Estimates, from a fitted model

# ML-estimated energy gap [eV]; ML-estimated volume per atom [Å³]; ML-estimated formation enthalpy [eV atom⁻¹]
RbCd₄Al₅S₁₂ 3.32 23.6 -1.19
CuIO₃ 2.35 14.49 -0.59
Cd₀.₉₉Li₀.₀₁GaBr₄ 3.78 32.0 -1.04
Ir₀.₀₅Bi₂.₉₅ClO₄ 2.51 18.49 -1.27
SnZr0.81Ti0.19Se3 0.87 25.6 -1.04
As2Cl3Pr5Se9 1.76 25.9 -1.66
Ca5Au3O9F (space group Cm) 2.44 13.64 -2.14
MgSiSb₂ 1.36 29.2 -0.15
CuGa₀.₄₇In₀.₅₃Te₂ 1.13 28.2 -0.35
CsPb2Cl3.5Br1.5 4.12 31.1 -1.45
SnAgSbS₄ 1.53 23.0 -0.36
Cd₃S₂Cl₂ 2.91 23.8 -0.99
NaHo₀.₈Yb₀.₂S₂ 3.00 22.3 -2.07
RbTbSnSe₄ 1.85 31.3 -1.30
BaGd₂S₄ (space group Pnma) 2.88 25.7 -2.40
AgGaGeTe4 0.85 30.0 -0.23
Na₃Zn₃SbAs₂O₉ 3.45 14.78 -1.72
In₄Si₂Te₈Cd 0.86 31.6 -0.31
Y₂GdO₄Br 5.21 16.97 -3.65
TaTe₂Pb₃I₆ 1.21 37.2 -0.54
Lu₀.₉₁Nd₀.₀₉VO₄ 3.71 13.09 -3.15
Na₀.₀₅K₁.₉₅CeP₂O₈ 2.48 15.43 -2.91
BiSF 1.73 20.1 -1.30
RbAsS2 2.41 29.3 -0.74